Neural-network predictions (not simulated directly):

We ran ML-r²SCAN on the Al2 La2 Si1(001) surface [Cmcm] and found that its surface formation energy is 1.01 J m⁻².